ML estimates (not simulated directly):

crystal  symmetry  theory  remark  result
lithium niobate-type LiNbO3(11−20) with a Pt(001) overlayer  -  ML-r2SCAN+rVV10 with HSE06 band edges  -  electron injection barrier 1.50 eV
ZrB2  P6/mmm, No. 191  ML-r2SCAN meta-GGA  -  average linear thermal expansion coefficient at 300 K 5.0 10⁻⁶/K
Mn0.69B0.16Al0.15 metallic glass  -  ML-r2SCAN meta-GGA  a learned potential made the glass  energy of formation ΔEf 0.06 eV atom⁻¹
Co3Ga/HfO2 interface  -  ML-r2SCAN meta-GGA  a learned potential made the glass  unrelaxed work of separation 1.30 J m-2